Learned estimates of DFT results for materials that may not exist:

When Pd(001) on SiC(10−10) (4H structure) is calculated with ML-r²SCAN+rVV10 (remark: this method failed a lab check), the ideal work of separation is 3.68 J/m^2. We ran ML-r²SCAN+rVV10 on the cobalt monosilicide (110)/platinum(001) interface (remark: this method failed a lab check) and found that its ideal work of separation is 4.27 J/m^2. When the magnesium oxide (110)/lithium(110) interface is calculated with ML-r²SCAN+rVV10 (remark: this method failed a lab check), the ideal work of separation is 1.83 J/m^2. We ran ML-r²SCAN+rVV10 on the yttrium orthovanadate (110)/thallium(0001) interface (remark: this method failed a lab check) and found that its ideal work of separation is 0.40 J/m^2. When the Hf-ended hafnium diboride (0001)/AgMg(110) interface is calculated with ML-r²SCAN+rVV10 (remark: this method failed a lab check), the ideal work of separation is 3.05 J/m^2. When the TiSi-ended pentatitanium trisilicide (0001)/indium(101) interface is calculated with ML-r²SCAN+rVV10 (remark: this method failed a lab check), the ideal work of separation is 1.92 J/m^2. We ran ML-r²SCAN+rVV10 on the osmium dioxide (110)/CuAu(101) interface (remark: this method failed a lab check) and found that its ideal work of separation is 1.63 J/m^2. We ran ML-r²SCAN+rVV10 on the Zr-ended strontium zirconate (101)/rhenium(0001) interface (remark: this method failed a lab check) and found that its ideal work of separation is 1.59 J/m^2. We ran ML-r²SCAN+rVV10 on the platinum silicide (111)/rhodium(111) interface (remark: this method failed a lab check) and found that its ideal work of separation is 3.92 J/m^2. When Ni(001) on BeAl2O4(100) (olivine structure) is calculated with ML-r²SCAN+rVV10 (remark: this method failed a lab check), the ideal work of separation is 2.02 J/m^2. We ran ML-r²SCAN+rVV10 on Al(111) on SnO2(101) (rutile structure) (remark: this method failed a lab check) and found that its ideal work of separation is 2.55 J/m^2. We ran ML-r²SCAN+rVV10 on the strontium hafnate (001)/cobalt aluminide (110) interface (remark: this method failed a lab check) and found that its ideal work of separation is 1.53 J/m^2. We ran ML-r²SCAN+rVV10 on the Ga-ended Ti2GaC(0001)/tungsten(110) interface (remark: this method failed a lab check) and found that its ideal work of separation is 4.42 J/m^2. When the osmium diboride (110)/aluminum(001) interface is calculated with ML-r²SCAN+rVV10 (remark: this method failed a lab check), the ideal work of separation is 3.00 J/m^2. When Ni(001) on MgB-ended MgB2(10−14) (aluminium diboride structure) is calculated with ML-r²SCAN+rVV10 (remark: this method failed a lab check), the ideal work of separation is 3.49 J/m^2. When the magnesium silicon nitride (010)/bismuth(0001) interface is calculated with ML-r²SCAN+rVV10 (remark: this method failed a lab check), the ideal work of separation is 0.44 J/m^2. When the layered boron nitride-type boron nitride (0001)/cobalt(0001) interface is calculated with ML-r²SCAN+rVV10 (remark: this method failed a lab check), the ideal work of separation is 0.46 J/m^2. We ran ML-r²SCAN+rVV10 on the Al-ended vanadium aluminum carbide (0001)/platinum(111) interface (remark: this method failed a lab check) and found that its ideal work of separation is 4.81 J/m^2. We ran ML-r²SCAN+rVV10 on the calcium carbonate (10−14)/copper(111) interface (remark: this method failed a lab check) and found that its ideal work of separation is 0.59 J/m^2. When the Sn-ended strontium stannate (010)/iridium(001) interface is calculated with ML-r²SCAN+rVV10 (remark: this method failed a lab check), the ideal work of separation is 2.33 J/m^2. We ran ML-r²SCAN+rVV10 on the polar orthorhombic hafnia-type zirconia(110)/CuAu(101) interface (remark: this method failed a lab check) and found that its ideal work of separation is 1.18 J/m^2. We ran ML-r²SCAN+rVV10 on the B-ended ditantalum boride (001)/nickel(111) interface (remark: this method failed a lab check) and found that its ideal work of separation is 4.91 J/m^2. When CuZn(110) on Si2N2O(010) (sinoite structure) is calculated with ML-r²SCAN+rVV10 (remark: this method failed a lab check), the ideal work of separation is 1.70 J/m^2. When the titanium carbide (001)/vanadium(110) interface is calculated with ML-r²SCAN+rVV10 (remark: this method failed a lab check), the ideal work of separation is 4.19 J/m^2. When the Hf-ended strontium hafnate (101)/gallium(010) interface is calculated with ML-r²SCAN+rVV10 (remark: this method failed a lab check), the ideal work of separation is 1.09 J/m^2. We ran ML-r²SCAN+rVV10 on the tungsten disilicide (110)/iridium(001) interface (remark: this method failed a lab check) and found that its ideal work of separation is 5.60 J/m^2. When Ba(110) on B-ended MoB2(0001) (rhombohedral MoB2 structure) is calculated with ML-r²SCAN+rVV10 (remark: this method failed a lab check), the ideal work of separation is 2.69 J/m^2. When Pb(111) on HfSiO4(101) (zircon structure) is calculated with ML-r²SCAN+rVV10 (remark: this method failed a lab check), the ideal work of separation is 0.67 J/m^2. We ran ML-r²SCAN+rVV10 on RuAl(110) on VB(101) (CrB structure) (remark: this method failed a lab check) and found that its ideal work of separation is 4.45 J/m^2. When the tantalum pentoxide (110)/iron(110) interface is calculated with ML-r²SCAN+rVV10 (remark: this method failed a lab check), the ideal work of separation is 1.57 J/m^2. When the WSi-ended pentatungsten trisilicide (110)/gold(001) interface is calculated with ML-r²SCAN+rVV10 (remark: this method failed a lab check), the ideal work of separation is 3.44 J/m^2. When Cu3Au(111) on NaTaO3(010) (orthorhombic perovskite structure) is calculated with ML-r²SCAN+rVV10 (remark: this method failed a lab check), the ideal work of separation is 0.61 J/m^2.